Compound & Symmetry & Case & Functional & Remark & Result \\
\hline
1L GeS contacted by NiAl (110) & - & - & ML-r2SCAN+rVV10 & - & unrelaxed separation energy per unit area 1.31 J/m2 \\
C20H22N2O & P1 & - & ML-r2SCAN+rVV10 & - & E_form -0.07 eV per atom \\
Ti5Al4Ni2O10 & I-4m2, no. 119 & - & ML-r2SCAN+rVV10 & - & modulus of rigidity (G) 107 GPa \\
β-Al1.25In0.5Ga0.25O3/β-Al0.75In0.5Ga0.75O3 on β-Ga2O3(001) & - & - & an ML model of a dielectric-dependent hybrid+SOC & this method failed a lab check & VBM of β-Al1.25In0.5Ga0.25O3 relative to β-Al0.75In0.5Ga0.75O3 -0.23 eV \\
V3Ta on amorphous ZrO2 & - & - & ML-r2SCAN & a learned potential made the glass & unrelaxed interfacial separation energy per unit area 3.94 J/m2 \\
Hf3Th3Mg2BeC3 & P4/mmm, no. 123 & - & ML-r2SCAN & - & E_form -0.35 eV per atom \\
LaSb3O9 & P2_1/m, no. 11 & - & ML-r2SCAN & - & E_form -1.99 eV per atom \\
Sc6MoO12 & R-3, no. 148 & calcium-for-scandium substitution (CaSc) & ML-HSE06 & further charges may be stable & trap level Et − Ev (+1/0) 0.71 eV \\
a-La0.78Hf0.14Zr0.08O1.402N0.139 & - & - & ML-r2SCAN+rVV10 & a learned potential made the glass & energy of formation ΔEf -3.49 eV per atom \\
amorphous 55.1TiO2–22.5Ta2O5–22.5Sc2O3 (mol%) & - & - & ML-r2SCAN & a learned potential made the glass & per-atom formation energy -3.00 eV per atom \\
NdMnAsO & P4/nmm, no. 129 & neodymium vacancy (VNd) & ML-r2SCAN with HSE06 band edges & further charges may be stable; 4f levels left out & trap level Et − Ev (0/-1) 0.07 eV \\
C12H14CaN8 & P21/c & - & ML-r2SCAN+rVV10 & - & mh* 8.2 m₀ \\
KCa2LaCu10Pt10 & Pmmm, no. 47 & - & ML-r2SCAN & - & unscreened plasma frequency 4.00 eV \\
BaLa4Si3O13(0001) & P-3, no. 147 & from the bulk band edges & ML-r2SCAN & - & ionization potential (IP) 5.09 eV \\
amorphous 50Al2O3–31.5Y2O3–14.8SiO2–3.7B2O3 (mol%) & - & - & ML-r2SCAN+rVV10 & a learned potential made the glass & tensile modulus 118 GPa \\
PdCu2Zn & P4/mmm, no. 123 & - & ML-r2SCAN & - & estimated band gap Eg 0.00 eV \\